Estimated by a model fitted to DFT

crystal; theory; remark; work of separation [J/m²]
film of hexagonal titanium (10-10) on cubic boron phosphide (100); ML-predicted r2SCAN+rVV10; this method failed a lab check: work of separation; 4.98
film of monoclinic Nb₂Se (001) on rhombohedral RbSmO₂ (10-11); ML-predicted r2SCAN+rVV10; this method failed a lab check: work of separation; 0.77